Values estimated by a neural network for possibly hypothetical materials

[ML-r²SCAN+rVV10] K2SeBr6 [P4/mnc]: hole mass = 1.81 m_e
[ML-r²SCAN+rVV10] monoclinic SrMgSi2S4O2 [P21]: hole mass = 2.43 m_e
[ML-HSE06+SOC] cubic CsF [Fm-3m]: hole mass = 2.30 m_e
[ML-r²SCAN+rVV10] orthorhombic Cs4Np3ZnAg4Se11 [Pna21]: hole mass = 1.75 m_e